Output of a DFT surrogate (not calculations):

With ML-r2SCAN+rVV10 with HSE06 band edges, we obtain for a film of trigonal Er$_2$O$_2$Se(01-11) on rhombohedral BaTiO$_3$(11-20), fit 2 (remark: 4f levels left out) a VBO (Er$_2$O$_2$Se relative to BaTiO$_3$) of 2.5 eV. With ML-r2SCAN with hybrid band edges, we obtain for amorphous Hf0.6Tb0.4O1.8 on GaN (remark: a learned potential made the glass; this method failed a lab check; 4f levels left out) a CBO (Hf$_{0.6}$Tb$_{0.4}$O$_{1.8}$ relative to GaN) of 1.7 eV.